Estimates from a network trained on simulations for materials that may not exist (not calculations)

ML-r²SCAN run on Sm4Zr3O12 [R-3, No. 148], (0001) face (remark: 4f levels left out) finished: ionization potential = 6.23 eV
ML-r²SCAN run on Ba2CaTe3 [P-3m1, No. 164], (10-12) face finished: ionization potential = 4.56 eV
ML-r2SCAN+rVV10 run on Zr3O3N2 [Cmcm, No. 63], (021) face finished: ionization potential = 5.55 eV
ML-r2SCAN+rVV10 run on Ga7GeAs3S4 [R3m, No. 160], (01-12) face finished: ionization potential = 5.48 eV
ML-r2SCAN+rVV10 run on Dy2O2Te [I4/mmm, No. 139], (101) face (remark: 4f levels left out) finished: ionization potential = 3.74 eV
ML-r²SCAN run on MgInGaS4 [I-4, No. 82], (100) face finished: ionization potential = 6.66 eV
ML-r2SCAN+rVV10 run on PbPtS6 [Cc], (110) surface finished: ionization potential = 5.26 eV
ML-r2SCAN+rVV10 run on Cs3TlI4 [Im-3m], (100) surface finished: ionization potential = 5.23 eV
ML-r²SCAN run on Al2O2(TeO3) [P-1, No. 2], (111) face finished: ionization potential = 6.39 eV
ML-r²SCAN run on V2W2O11 [R-3m, No. 166], (10-17) face finished: ionization potential = 8.55 eV
ML-r²SCAN run on Mg2Zr3O8 [C2/m, No. 12], (100) face finished: ionization potential = 6.44 eV
ML-r²SCAN run on CO(SeO4) [Pnma], (101) surface finished: ionization potential = 8.62 eV